Estimated by a model fitted to DFT

We ran ML-HSE06 hybrid DFT on a Ti substitutional on Al paired with Co in an interstitial position ($\mathrm{Ti_{Al}}$–$\mathrm{Co_{i}}$) in alpha-aluminum(III) oxide and found that its pairing energy (positive if bound) for Fermi energy at the conduction band edge is 0.61 eV. When substitutional O paired with substitutional Se (OSi–SeSi) in diamond cubic elemental silicon is calculated with ML-estimated HSE06 hybrid DFT, the pairing energy (positive if bound) for ($\mathrm{O_{Si}}$–$\mathrm{Se_{Si}}$) (q = 0) from $\mathrm{O_{Si}}$ (q = 0) + $\mathrm{Se_{Si}}$ (q = 0) is 2.54 eV. When a Zr substitutional on Ga paired with Na in an interstitial position ($\mathrm{Zr_{Ga}}$–$\mathrm{Na_{i}}$) in monoclinic gallium sesquioxide is calculated with ML-estimated HSE06 hybrid DFT, the pairing energy (positive if bound) for Fermi energy at the conduction band edge is -0.34 eV. We ran ML-HSE06 hybrid DFT on Be in an interstitial position paired with interstitial N ($\mathrm{Be_{i}}$–$\mathrm{N_{i}}$) in hexagonal gallium mononitride and found that its pairing energy (positive if bound) for Fermi energy at mid-gap is 1.26 eV. When an Al substitutional on Ge paired with a Ta substitutional on Ge (AlGe–TaGe) in quartz-type germanium(IV) oxide is calculated with estimated HSE06 hybrid DFT, the pairing energy (positive if bound) for ($\mathrm{Al_{Ge}}$–$\mathrm{Ta_{Ge}}$) (q = +1) from $\mathrm{Al_{Ge}}$ (q = 0) + $\mathrm{Ta_{Ge}}$ (q = +1) is 0.26 eV. When an Ag substitutional on Sn paired with a Se substitutional on O (AgSn–SeO) in rutile tin(IV) oxide [No. 136] is calculated with ML-estimated HSE06 hybrid DFT, the pairing energy (positive if bound) for ($\mathrm{Ag_{Sn}}$–$\mathrm{Se_{O}}$) (q = +1) from $\mathrm{Ag_{Sn}}$ (q = -1) + $\mathrm{Se_{O}}$ (q = +2) is 3.43 eV. We ran estimated HSE06 hybrid DFT on B on C's site next to interstitial F in 4H-SiC [P63mc] and found that its pairing energy (positive if bound) for ($\mathrm{B_{C}}$–$\mathrm{F_{i}}$) (q = +2) from $\mathrm{B_{C}}$ (q = +1) + $\mathrm{F_{i}}$ (q = +1) is 2.4 eV. When Sc on Ti's site next to interstitial N in anatase TiO2 [I41/amd] is calculated with ML-predicted HSE06 hybrid DFT, the pairing energy (positive if bound) for neutral pair from neutral constituents is 1.81 eV. We ran ML-HSE06 hybrid DFT on a N substitutional on O paired with Na in an interstitial position ($\mathrm{N_{O}}$–$\mathrm{Na_{i}}$) in hafnium(IV) oxide (HfO$_{2}$) [No. 29] and found that its pairing energy (positive if bound) for neutral pair from neutral constituents is 4.09 eV. We ran ML-HSE06 hybrid DFT on a P substitutional on La paired with a Si substitutional on La (PLa–SiLa) in hexagonal lanthanum sesquioxide [No. 164] and found that its pairing energy (positive if bound) for ($\mathrm{P_{La}}$–$\mathrm{Si_{La}}$) (q = +1) from $\mathrm{P_{La}}$ (q = 0) + $\mathrm{Si_{La}}$ (q = +1) is 0.81 eV. When a Be substitutional on In paired with a S substitutional on P (BeIn–SP) in ZB indium monophosphide is calculated with ML-estimated HSE06 hybrid DFT, the pairing energy (positive if bound) for Fermi energy at the valence band edge is 0.43 eV. We ran surrogate HSE06 hybrid DFT on a Ti substitutional on Ga paired with a Zr substitutional on Ga (TiGa–ZrGa) in zinc-blende gallium monoarsenide and found that its pairing energy (positive if bound) for ($\mathrm{Ti_{Ga}}$–$\mathrm{Zr_{Ga}}$) (q = +2) from $\mathrm{Ti_{Ga}}$ (q = +1) + $\mathrm{Zr_{Ga}}$ (q = +1) is -0.23 eV. We ran surrogate HSE06 hybrid DFT on a P substitutional on Zn paired with a S substitutional on O (PZn–SO) in wurtzite zinc monoxide [No. 186] and found that its pairing energy (positive if bound) for neutral pair from neutral constituents is 0.29 eV. We ran ML-estimated HSE06 hybrid DFT on a Mg substitutional on In paired with a missing Ga atom (MgIn–VGa) in CuAu-I ordered As$_{2}$GaIn [No. 115] (ordered alloy) and found that its pairing energy (positive if bound) for Fermi energy at the conduction band edge is -0.44 eV. We ran ML-HSE06 hybrid DFT on substitutional S paired with Ni in an interstitial position ($\mathrm{S_{C}}$–$\mathrm{Ni_{i}}$) in cubic diamond (carbon) and found that its pairing energy (positive if bound) for ($\mathrm{S_{C}}$–$\mathrm{Ni_{i}}$) (q = 0) from $\mathrm{S_{C}}$ (q = 0) + $\mathrm{Ni_{i}}$ (q = 0) is 2.37 eV. When a Ge substitutional on Mg paired with a N substitutional on O (GeMg–NO) in periclase (magnesium monoxide) is calculated with ML-estimated HSE06 hybrid DFT, the pairing energy (positive if bound) for ($\mathrm{Ge_{Mg}}$–$\mathrm{N_{O}}$) (q = +2) from $\mathrm{Ge_{Mg}}$ (q = +2) + $\mathrm{N_{O}}$ (q = 0) is 0.6 eV. When a Na substitutional on La paired with C in an interstitial position ($\mathrm{Na_{La}}$–$\mathrm{C_{i}}$) in rhombohedral lanthanum aluminium oxide is calculated with ML-predicted HSE06 hybrid DFT, the pairing energy (positive if bound) for ($\mathrm{Na_{La}}$–$\mathrm{C_{i}}$) (q = -4) from $\mathrm{Na_{La}}$ (q = -2) + $\mathrm{C_{i}}$ (q = -2) is -0.44 eV. We ran ML-estimated HSE06 hybrid DFT on a N substitutional on O paired with Na in an interstitial position ($\mathrm{N_{O}}$–$\mathrm{Na_{i}}$) in hafnium zirconate (HfZrO$_{4}$) [No. 7] (ordered alloy) and found that its pairing energy (positive if bound) for ($\mathrm{N_{O}}$–$\mathrm{Na_{i}}$) (q = +4) from $\mathrm{N_{O}}$ (q = +3) + $\mathrm{Na_{i}}$ (q = +1) is -0.32 eV. When a B substitutional on Al paired with a missing Al atom (BAl–VAl) in cubic aluminium arsenide is calculated with estimated HSE06 hybrid DFT, the pairing energy (positive if bound) for ($\mathrm{B_{Al}}$–$\mathrm{V_{Al}}$) (q = -1) from $\mathrm{B_{Al}}$ (q = 0) + $\mathrm{V_{Al}}$ (q = -1) is 0.14 eV. We ran ML-estimated HSE06 hybrid DFT on a Mg substitutional on Si paired with Co in an interstitial position ($\mathrm{Mg_{Si}}$–$\mathrm{Co_{i}}$) in sinoite (disilicon dinitride oxide) and found that its pairing energy (positive if bound) for ($\mathrm{Mg_{Si}}$–$\mathrm{Co_{i}}$) (q = -1) from $\mathrm{Mg_{Si}}$ (q = -2) + $\mathrm{Co_{i}}$ (q = +1) is 2.26 eV. We ran surrogate HSE06 hybrid DFT on Sr on Si's site next to interstitial K in α-quartz SiO2 [P3221] and found that its pairing energy (positive if bound) for ($\mathrm{Sr_{Si}}$–$\mathrm{K_{i}}$) (q = 0) from $\mathrm{Sr_{Si}}$ (q = -1) + $\mathrm{K_{i}}$ (q = +1) is 1.99 eV. When an As substitutional on Te paired with a Zr substitutional on Cd (AsTe–ZrCd) in zinc-blende cadmium(II) telluride is calculated with surrogate HSE06 hybrid DFT, the pairing energy (positive if bound) for ($\mathrm{As_{Te}}$–$\mathrm{Zr_{Cd}}$) (q = +1) from $\mathrm{As_{Te}}$ (q = -1) + $\mathrm{Zr_{Cd}}$ (q = +2) is 0.89 eV. When an In substitutional on Zr paired with vanadium in an interstitial position in monoclinic zirconium(IV) oxide is calculated with ML-estimated HSE06 hybrid DFT, the pairing energy (positive if bound) for ($\mathrm{In_{Zr}}$–$\mathrm{vanadium_{i}}$) (q = +3) from $\mathrm{In_{Zr}}$ (q = 0) + $\mathrm{vanadium_{i}}$ (q = +3) is 0.49 eV. We ran estimated HSE06 hybrid DFT on a Fe substitutional on Al paired with a La substitutional on Al (FeAl–LaAl) in w-aluminium nitride and found that its pairing energy (positive if bound) for ($\mathrm{Fe_{Al}}$–$\mathrm{La_{Al}}$) (q = 0) from $\mathrm{Fe_{Al}}$ (q = 0) + $\mathrm{La_{Al}}$ (q = 0) is 0.2 eV. When an As substitutional on Si paired with a Ge substitutional on Si (AsSi–GeSi) in β-trisilicon tetranitride [No. 176] is calculated with ML-predicted HSE06 hybrid DFT, the pairing energy (positive if bound) for Fermi energy at the valence band edge is 0 eV. When a Ca substitutional on Zn paired with a Zr substitutional on Zn (CaZn–ZrZn) in zinc-blende ZnS [No. 216] is calculated with ML-estimated HSE06 hybrid DFT, the pairing energy (positive if bound) for neutral pair from neutral constituents is 0.14 eV. When Cl in an interstitial position paired with Ni in an interstitial position ($\mathrm{Cl_{i}}$–$\mathrm{Ni_{i}}$) in 2H-tungsten(IV) selenide [No. 194] is calculated with ML-HSE06 hybrid DFT, the pairing energy (positive if bound) for Fermi energy at mid-gap is 0.15 eV. When a Ba substitutional on In paired with a Hf substitutional on In (BaIn–HfIn) in indium gallium zinc oxide (InGaZnO$_{4}$) [No. 10] (ordered alloy) is calculated with surrogate HSE06 hybrid DFT, the pairing energy (positive if bound) for ($\mathrm{Ba_{In}}$–$\mathrm{Hf_{In}}$) (q = 0) from $\mathrm{Ba_{In}}$ (q = -1) + $\mathrm{Hf_{In}}$ (q = +1) is 0.5 eV. We ran surrogate HSE06 hybrid DFT on In on Si's site next to a vacancy of Si in zinc-blende SiGe [F-43m] (an ordered alloy) and found that its pairing energy (positive if bound) for ($\mathrm{In_{Si}}$–$\mathrm{V_{Si}}$) (q = -1) from $\mathrm{In_{Si}}$ (q = -1) + $\mathrm{V_{Si}}$ (q = 0) is 0.35 eV. When a C substitutional on O paired with Na in an interstitial position ($\mathrm{C_{O}}$–$\mathrm{Na_{i}}$) in wurtzite beryllium monoxide is calculated with ML-predicted HSE06 hybrid DFT, the pairing energy (positive if bound) for ($\mathrm{C_{O}}$–$\mathrm{Na_{i}}$) (q = -1) from $\mathrm{C_{O}}$ (q = -2) + $\mathrm{Na_{i}}$ (q = +1) is 2.29 eV. We ran surrogate HSE06 hybrid DFT on an As substitutional on Cu paired with an As substitutional on O (AsCu–AsO) in cuprite (red copper oxide) and found that its pairing energy (positive if bound) for ($\mathrm{As_{Cu}}$–$\mathrm{As_{O}}$) (q = -1) from $\mathrm{As_{Cu}}$ (q = 0) + $\mathrm{As_{O}}$ (q = -1) is 0.58 eV. When Mg on B's site next to Re on B's site in BN [F-43m] is calculated with ML-estimated HSE06 hybrid DFT, the pairing energy (positive if bound) for Fermi energy at the valence band edge is 0.94 eV.